All results below come from a machine-learned surrogate that estimates what the named method would give; none is a calculation or measurement. Some random noise has been added.

We report the ML-estimated r²SCAN segregation energy (energy change on moving the dopant from inside the semiconductor to its most stable interface site) for an interface between CaSi and Si(110) containing the Sb_Si substitutional defect (remark: an idealized interface) as -1.1 eV.
If ML-estimated r²SCAN is used for the Cr(110)/Ta2C(01-11) (anti-CdI2 structure) interface after the addition of a sheet density of 9.2e14 N atoms per cm² (remark: not checked against measurements), the resulting relaxed film-substrate work of separation is 3.2 J/m².
Entry for a substitutional selenium impurity at the phosphorus site complexed with a substitutional copper impurity at the indium site (SeP–CuIn) in indium phosphide: ML-estimated HSE binding energy (positive if they attract) (between neutral defects) = 1.3 eV.
ML-estimated r²SCAN predicts the segregation energy for the Er5Si3/Ge(111) interface with the H interstitial (remark: an idealized interface) to be -1.8 eV.
In the ML-estimated r²SCAN description of Se on a host lattice site at an interface site in the TiNi3/Si(111) stack (remark: an idealized interface), the segregation energy (best interface site versus semiconductor bulk, negative values favour pile-up) is -1.82 eV.
In the case of the (Cr_Ti + V_Ti) complex in tetragonal TiSrO3, the binding energy of the complex (neutral defects, energy released on pairing) from ML-estimated HSE is 1.7 eV.
The value we adopt for the ML-estimated r2SCAN+rVV10 relaxed film-substrate work of separation of TiAl(101) on HfO2(101) (tetragonal zirconia structure) with 6.7e14 B atoms per square centimetre between them (remark: this method failed a lab check: a work of adhesion's change between two substrates) is 1.31 J/m².
With ML-estimated r²SCAN, the segregation energy (dopant energy at the best interface site minus that inside the semiconductor) for N on a host lattice site where V2H meets Si(001) (remark: an idealized interface) is -2.8 eV.
As for a substitutional N impurity at the O site adjacent to a Cl interstitial (N_O–Cl_i) in rutile SnO2 (P4_2/mnm), the binding energy for neutral pair from neutral constituents (positive = bound) with ML-estimated HSE comes out at about 2.2 eV.
The short answer is that the ML-estimated r²SCAN interface segregation energy (lowest-energy interface site minus semiconductor bulk site) for YIn (relaxed from COD 1539397) on Ge(110) with interstitial B at the interface (remark: an idealized interface) is about -2.8 eV.
Question: For the bromine-hydrogen pair (Br_Si–H_Si) in Si-I, what is the binding energy of the complex (energy cost of separating the pair) for neutral pair from neutral constituents in ML-estimated HSE? Answer: 3.6 eV.
System: the Sb-Sn pair (Sb(O)–Sn(Zr)) in monoclinic zirconium(IV) oxide; functional: ML-estimated HSE; binding energy (positive if they attract) (between neutral defects): 0.9 eV.
The ML-estimated HSE number for the binding energy (positive if they attract) (between neutral defects) of the Si-Sc pair (Si(O)–Sc(Zn)) in wurtzite zinc oxide (P6_3mc, hexagonal) is 0.6 eV.
Going by ML-estimated HSE, the E_b (positive means attraction) for neutral pair from neutral constituents for Br on As's site next to interstitial Na in CuAu-I ordered InGaAs2 (an ordered alloy) should be about 0.4 eV.
